ML-r2SCAN shifted to the HSE06 gap gives monoclinic HgMg$_4$Na$_6$Te$_8$ (Cm, No. 8) an onset of direct absorption at 10 per μm of 3.01 eV.
ML-r2SCAN gives monoclinic BiAcCaSrO$_6$ (Pc, No. 7) an electron polaron mass of 1.23 m_e.